Estimates, from a fitted model

Columns: ML-estimated bandgap [eV]; ML-estimated highest phonon frequency [cm^-1]
Fm-3m LuO12 2.19 1500
MoBa3N4 2.04 900
I4/mmm Ca2Cd0.25Zn0.75N2 1.62 690
Co0.1SiNi0.9O3 4.12 1000
Mg0.2Ga0.64Sb0.8Te0.36 0.81 280
HfMgO3 6.42 710
K2Na5ScSi2O9 5.22 970
BiCs5S12F4 1.96 620
P21/c Al2Tl4MnS6 2.16 470
Rb2Ga3AgSe6 1.92 280
Zn2CuCl6 3.27 370
Hg2Si0.15Ge0.85S4 2.20 480
ReCaH9 3.81 2100
Mg0.85Ni0.15Se 2.10 290
Na2Ni3(SiS4)2 1.43 560
AuTlSe2 0.81 210
SnZnLi2Te4 1.08 340
P212121 SnRbLaSe4 2.12 240
GaP0.44Sb0.56 1.32 360
Ama2 LiLa0.8Y0.2SiS4 3.59 570
GaP0.68Sb0.32 1.69 360
NdV2SmO8 3.51 890
SrB2H8 6.78 2400
Zr2P2O7 4.86 1100